crystal; space group; functional; room-temperature resistivity [μΩ-cm]
Y5SiTe4; I4/m; ML-r2SCAN; 33.9